At the ML-r²SCAN shifted to the HSE06 gap level, NaBiF4 (P21/m) shows a static index of refraction (electronic only) of 1.64.
According to ML-r²SCAN+rVV10 shifted to the HSE06 gap, C16H11F3O (P-1) has a static index of refraction (electronic only) of 1.81.
According to ML-r²SCAN shifted to the HSE06 gap, CsScTeF9 (P312) has a static index of refraction (electronic only) of 1.532.
According to ML-r²SCAN shifted to the HSE06 gap, CsH2PO4 (I-42d) has a static index of refraction (electronic only) of 1.523.
At the ML-r²SCAN+rVV10 shifted to the HSE06 gap level, GeSb2O7 (P21/c) shows a static index of refraction (electronic only) of 1.98.
At the ML-r²SCAN shifted to the HSE06 gap level, YHfIrO6 (P-31c) shows a static index of refraction (electronic only) of 2.70.
At the ML-r²SCAN+rVV10 shifted to the HSE06 gap level, Te6MoW5Se2S4 (P3m1) shows a static index of refraction (electronic only) of 3.66.
According to ML-r²SCAN+rVV10 shifted to the HSE06 gap, Cs3Tl5ZnBr4Cl6 (I4/mcm) has a static index of refraction (electronic only) of 1.95.
At the ML-r²SCAN shifted to the HSE06 gap level, SrTaO2N (Pmn21) shows a static index of refraction (electronic only) of 2.41.
At the ML-r²SCAN+rVV10 shifted to the HSE06 gap level, RbAuS2 (P4/mbm) shows a static index of refraction (electronic only) of 2.45.
According to ML-r²SCAN+U shifted to the HSE06 gap, MgSc2V2O8 (C2) has a static index of refraction (electronic only) of 2.01.
At the ML-r²SCAN shifted to the HSE06 gap level, Fr2KAsF6 (Fm-3m) shows a static index of refraction (electronic only) of 1.61.
At the ML-r²SCAN+U shifted to the HSE06 gap level, CdFeP4O12 (C2/c) shows a static index of refraction (electronic only) of 1.63.
At the ML-r²SCAN+rVV10 shifted to the HSE06 gap level, C8H4O6Tc (C2/c) shows a static index of refraction (electronic only) of 1.92.
At the ML-r²SCAN shifted to the HSE06 gap level, LaAsSe3 (P21/m) shows a static index of refraction (electronic only) of 3.38.
According to ML-r²SCAN shifted to the HSE06 gap, CuAs2O6 (C2/c) has a static index of refraction (electronic only) of 1.77.
At the ML-r²SCAN+U shifted to the HSE06 gap level, Ni3ZnF8 (C222) shows a static index of refraction (electronic only) of 1.520.
According to ML-r²SCAN shifted to the HSE06 gap, Ca4B2O7 (Pmmm) has a static index of refraction (electronic only) of 1.71.
According to ML-r²SCAN+rVV10 shifted to the HSE06 gap, P22H12F2 (P21/c) has a static index of refraction (electronic only) of 2.33.
At the ML-r²SCAN+rVV10 shifted to the HSE06 gap level, PuZn3CdTe3Se2O12 (C2/m) shows a static index of refraction (electronic only) of 2.07.
At the ML-r²SCAN+U shifted to the HSE06 gap level, CoZr2O5 (Cmcm) shows a static index of refraction (electronic only) of 1.97.
According to ML-r²SCAN+rVV10 shifted to the HSE06 gap, SmSSe (Pnma) has a static index of refraction (electronic only) of 3.07.
At the ML-r²SCAN shifted to the HSE06 gap level, Ba2CaBN3 (P4/mmm) shows a static index of refraction (electronic only) of 2.31.
According to ML-r²SCAN shifted to the HSE06 gap, CuSbF7 (Imma) has a static index of refraction (electronic only) of 1.410.